Estimates, from a fitted model

compound | ML-estimated E_g [electron volts]
BiCuOS0.47Se0.53 (P4/nmm): 0.93
Ga1.8Tl0.2O3: 4.08
Ag3Zn0.6Hg1.4In3Te8: 0.71
Sb2Te2.48Se0.52: 0.32
Ba6O25P3Re2Sc3: 2.83
OsAsSe0.8Ti0.2: 0.73
BaLa4O15Sn4 (P-3c1, trigonal): 4.33
Mn2O3S2Sc2: 2.11
NbO6SmSr2: 3.86
Ga5.9Al0.1Se7 (P21/m): 2.15
HgLiPS4: 2.94
Cs2Cd3B6.4Ga9.6O28: 4.08
Li2MgSi: 0.96
Tl0.75Rb0.25SbTe3: 0.55
BaHfK2Se4: 2.81
SrMg1.4Cd0.6H6: 3.38
Sr0.9Ba0.1SmCoO4: 1.83
AgNa3Te2: 2.33
Mo0.75Ru0.25S2 (P6_3/mmc, hexagonal): 1.25
SrAg2GeSe4: 1.38
EuCuS2: 1.66
OP6: 1.30
Ca4Ga3GdO10: 5.00
Al0.34Fe0.06Ga1.46In0.14O3: 4.28
AlP0.71As0.29: 2.24
Fe2Si0.7Ge0.3O4: 3.07
CrGa3O6: 3.53
Tl3PSe0.3S2.7: 1.89
BeSe2Sn: 1.48
Ca0.97Nd0.03SnO3: 4.65
Rb2SnAs2Se6: 1.47
Li5NbIn2Mo4O16: 1.54